Estimated by a model fitted to DFT

P-3m1 Co2AlSi2(0001) on Fm-3m K2PtCl6(110) by estimated r2SCAN+rVV10 (remark: this method failed a lab check: work of separation) -> work of separation 0.4 J m-2
film of cubic SiGe(110) on cubic BAs(110) by estimated r2SCAN+rVV10 -> work of separation 1.97 J m-2
Rh(001) on YSi(111) (CrB structure) by estimated r2SCAN+rVV10 (remark: this method has passed no lab check, and failed one on pairs that react) -> work of separation 4.05 J m-2
P4/mcc TaTe4(100) on I4/mcm V5Si3(100) by estimated r2SCAN+rVV10 -> work of separation 2.68 J m-2
Pm-3m Ti3AlN(110) on P63/mmc MnSb(10-10) by estimated r2SCAN+rVV10 -> work of separation 3.14 J m-2
F-43m AlP(100) on I-42m Cu2ZnGeS4(110) by estimated r2SCAN+rVV10 -> work of separation 1.07 J m-2
P-3m1 Hf2N2S(0001) on R-3m RbNdO2(0001) by estimated r2SCAN+rVV10 -> work of separation 0.45 J m-2
film of tetragonal Sr2Nb5O9(001) on cubic Au(110) by estimated r2SCAN+rVV10 -> work of separation 1.8 J m-2
Co-terminated FeSi-type CoSi(111) with a Be(0001) overlayer by estimated r2SCAN+rVV10 (remark: this method has passed no lab check, and failed one on pairs that react) -> work of separation 2.92 J m-2
film of W(111) (Im-3m) on tetragonal FePt(001) by estimated r2SCAN+rVV10 -> work of separation 5.25 J m-2
Fm-3m Au(111) on Fd-3m Si(110) by estimated r2SCAN+rVV10 (remark: this method failed a lab check: work of separation) -> work of separation 2.5 J m-2
Y(0001) on Ta2O5(110) (B-type pentoxide structure) by estimated r2SCAN+rVV10 (remark: this method failed a lab check: a work of adhesion's change between two substrates) -> work of separation 2.63 J m-2
film of hexagonal LaZn5(0001) on rhombohedral NdAlO3(0001) by estimated r2SCAN+rVV10 (remark: this method failed a lab check: work of separation) -> work of separation 1.28 J m-2
film of orthorhombic Pt2Ge3(100) on hexagonal LaBr3(10-10) by estimated r2SCAN+rVV10 (remark: this method failed a lab check: work of separation) -> work of separation 0.47 J m-2
film of cubic TiTc(100) on cubic MgRh2O4(100) by estimated r2SCAN+rVV10 (remark: this method failed a lab check: work of separation) -> work of separation 5.48 J m-2
monoclinic tungsten trioxide-type WO3(−101) with a Ti(0001) overlayer by estimated r2SCAN+rVV10 (remark: this method failed a lab check: a work of adhesion's change between two substrates) -> work of separation 2.57 J m-2
Fddd Ag2SO4(001) on R-3c CaCO3(0001) by estimated r2SCAN+rVV10 -> work of separation 0.94 J m-2
Pm-3m Cu3Au(100) on I41md TaAs(001) by estimated r2SCAN+rVV10 -> work of separation 3.84 J m-2
Pm-3n Cr3Si(111) on Fm-3m ZrO2(111) by estimated r2SCAN+rVV10 (remark: this method failed a lab check: work of separation) -> work of separation 3 J m-2
film of cubic Nb3Sn(110) on hexagonal TaS2(0001) by estimated r2SCAN+rVV10 -> work of separation 2.69 J m-2
film of rhombohedral Bi(01-12) on monoclinic MgWO4(010) by estimated r2SCAN+rVV10 (remark: this method failed a lab check: work of separation) -> work of separation 0.29 J m-2
film of rhombohedral RbTmO2(0001) on tetragonal BaCu2O2(100) by estimated r2SCAN+rVV10 -> work of separation 0.52 J m-2
film of hexagonal Ti2InN(0001) on cubic LaRh2(111) by estimated r2SCAN+rVV10 -> work of separation 3.2 J m-2
film of cubic Fe(110) on cubic ZrRu(111) by estimated r2SCAN+rVV10 -> work of separation 4.13 J m-2